{"compound": "intermetallic Zr2IrAl3", "space_group": "No. 194", "method": "ML-DFT-r2SCAN", "13 component of the elastic stiffness tensor in Voigt notation [GPa]": 97}